Approximate values from a learned model for materials that may not exist.

Task: estimate the ML-r²SCAN+rVV10 with HSE06 band edges result for P4/nmm WO3(001) on I-4 Cu2ZnSnS4(100), fit 2.
Answer: valence band step from the substrate to the film -1.61 eV

Task: estimate the ML-r²SCAN+rVV10 with HSE06 band edges result for LaN(100) on an AgAlTe₂(101) substrate.
Answer: valence band step from the substrate to the film 0.47 eV

Q: What does ML-r²SCAN+rVV10 with HSE06 band edges give for MgO(100) on a CsAu(110) substrate?
A: The valence band step from the substrate to the film is -2.30 eV.

Q: What does ML-r²SCAN+rVV10 with HSE06 band edges give for P-4m2 CdZnTe2(112) [zincblende (110)] on I-42d ZnSnP2(110)?
A: The valence band step from the substrate to the film is 0.05 eV.

Q: What does ML-r²SCAN+rVV10 with HSE06 band edges give for BaSe(100) on a BaTe(100) substrate, fit 2?
A: The valence band step from the substrate to the film is -0.53 eV.

Task: estimate the ML-r²SCAN+rVV10 with HSE06 band edges result for F-43m LuNiSb(110) on I-42d CuAlSe2(101).
Answer: valence band step from the substrate to the film 1.20 eV

Q: What does ML-r²SCAN+rVV10 with HSE06 band edges give for SrSe(100) on an InGa₃N₄(010) [wurtzite (11-20)] substrate?
A: The valence band step from the substrate to the film is 0.16 eV.

Task: estimate the ML-r²SCAN+rVV10 with HSE06 band edges result for hexagonal CdS(101̄0) on an AlP(111)A substrate, fit 2.
Answer: valence band step from the substrate to the film -0.44 eV

Task: estimate the ML-r²SCAN+rVV10 with HSE06 band edges result for InF₃(011̄2) on a cubic CuI(110) substrate.
Answer: valence band step from the substrate to the film -5.24 eV

Task: estimate the ML-r²SCAN+rVV10 with HSE06 band edges result for Ba₂ZrS₄(001) on a GaS(0001) substrate.
Answer: valence band step from the substrate to the film 1.06 eV

Q: What does ML-r²SCAN+rVV10 with HSE06 band edges give for TiPtSn(100) on a XeF₂(101) substrate?
A: The valence band step from the substrate to the film is 2.12 eV.

Q: What does ML-r²SCAN+rVV10 with HSE06 band edges give for AlF₃(101̄4) on a BeS(110) substrate?
A: The valence band step from the substrate to the film is -5.60 eV.

Task: estimate the ML-r²SCAN+rVV10 with HSE06 band edges result for PdF₄(010) on a rhombohedral BaTiO₃(112̄0) substrate.
Answer: valence band step from the substrate to the film -1.26 eV

Q: What does ML-r²SCAN+rVV10 with HSE06 band edges give for CaMg₂Bi₂(0001) on a Ga₂AsP(100) [zincblende (110)] substrate, fit 2?
A: The valence band step from the substrate to the film is 0.87 eV.

Task: estimate the ML-r²SCAN+rVV10 with HSE06 band edges result for P-3m1 PtS2(0001) on Pn-3m SiC2N4(100).
Answer: valence band step from the substrate to the film 1.45 eV

Task: estimate the ML-r²SCAN+rVV10 with HSE06 band edges result for NaN₃(011̄2) on a ThS₂(001) substrate.
Answer: valence band step from the substrate to the film -1.65 eV

Task: estimate the ML-r²SCAN+rVV10 with HSE06 band edges result for F-43m ZnTe(100) on P4/nmm Bi2OS2(001), fit 2.
Answer: valence band step from the substrate to the film 1.14 eV

Q: What does ML-r²SCAN+rVV10 with HSE06 band edges give for PtAs₂(100) on a BaZrO₃(110) substrate?
A: The valence band step from the substrate to the film is 2.96 eV.

Task: estimate the ML-r²SCAN+rVV10 with HSE06 band edges result for hexagonal MoTe₂(0001) on a SnO₂(110) substrate.
Answer: valence band step from the substrate to the film 3.01 eV

Q: What does ML-r²SCAN+rVV10 with HSE06 band edges give for Pbcm CaNb2O4(100) on Amm2 BaTiO3(010)?
A: The valence band step from the substrate to the film is 3.20 eV.

Q: What does ML-r²SCAN+rVV10 with HSE06 band edges give for MgCO₃(101̄4) on an Y₆WO₁₂(011̄2) substrate?
A: The valence band step from the substrate to the film is -1.18 eV.

Q: What does ML-r²SCAN+rVV10 with HSE06 band edges give for P42/mnm GeO2(101) on Ia-3 Lu2O3(100)?
A: The valence band step from the substrate to the film is -0.81 eV.

Task: estimate the ML-r²SCAN+rVV10 with HSE06 band edges result for hexagonal MoS₂(0001) on an Ag₄SiO₄(101) substrate.
Answer: valence band step from the substrate to the film -0.06 eV

Q: What does ML-r²SCAN+rVV10 with HSE06 band edges give for Sb₂Te₂Se(0001) on an AgLaOS(001) substrate?
A: The valence band step from the substrate to the film is -0.01 eV.